Estimated by a model fitted to DFT

* Fm-3m Co2MnGa(110) on P63/mmc CaIn2P2(10-10): ML-predicted r2SCAN+rVV10 (remark: this method failed a lab check: work of separation) ideal work of separation 1.65 J/m^2
* Mo₃Ge(111)/Mo₃Ga(100) interface: ML-predicted r2SCAN+rVV10 ideal work of separation 4.96 J/m^2